compound & space group & case & theory & remark & result \\
\hline
Al$_{0.5}$Zn$_{0.5}$O$_{0.76}$P$_{0.33}$–GaN interface & - & - & ML-r2SCAN with hybrid band edges & a learned potential made the glass; this method failed a lab check & conduction band offset (Al$_{0.5}$Zn$_{0.5}$O$_{0.76}$P$_{0.33}$ relative to GaN) 1.19 eV \\
InAs$_{0.0625}$P$_{0.9375}$/In$_{0.875}$Al$_{0.125}$P interface (substrate: GaAs(001)) & - & - & ML-HSE06 + spin-orbit coupling & this method failed a lab check & valence band offset (InAs$_{0.0625}$P$_{0.9375}$ relative to In$_{0.875}$Al$_{0.125}$P) 0.16 eV \\
Sr2SnO4 & C2/c & - & ML-r2SCAN meta-GGA & - & estimated band gap 3.49 eV \\
W$_{3}$VTa$_{2}$C$_{6}$ & Fmmm, no. 69 & (111) surface & ML-r2SCAN meta-GGA & - & energy of adsorption of NH$_{3}$ (r²SCAN meta-GGA) -1.36 eV \\
InBa$_{2}$Sb$_{2}$F & P4$_{2}$/mcm, no. 132 & - & ML-r2SCAN meta-GGA & - & shear modulus μ 18.7 GPa \\
glassy GeSiTeSeS (atomic ratio Ge:Si:Te:Se:S = 24:5:19:49:3) & - & - & ML-r2SCAN+D3 & a learned potential made the glass & E$_{form}$ -0.14 eV/atom \\
Sn$_{3}$CaGe$_{4}$Te$_{8}$ & Cm, no. 8 & - & ML-r2SCAN+rVV10 & - & average electron effective mass 0.199 m_e \\
W$_{2}$Cu$_{3}$Ba$_{3}$ & Cmcm, no. 63 & - & ML-r2SCAN meta-GGA & - & intraband plasma frequency 2.13 eV \\
Zr3SiC & Cmcm & (130) surface & ML-r2SCAN meta-GGA & - & workfunction 3.89 eV \\
Fm-3m AgCl(100) on Pnma CaH2(001) & - & - & ML-r2SCAN+rVV10 with HSE06 band edges & - & valence band offset (AgCl relative to CaH$_{2}$) 0.31 eV \\
glassy Si–Ti–Ta–O–N (25.6 at.% Si, 7.2 at.% Ti, 3.2 at.% Ta, 44.8 at.% O and 19.2 at.% N) & - & - & an ML model of a learned potential & - & mass density (ρ) 3.29 g cm⁻³ \\
Ta$_{2}$RaO$_{6}$ & Cmcm, no. 63 & (131) surface & ML-r2SCAN meta-GGA & - & E$_{vac}$ − E$_{VBM}$ 6.21 eV \\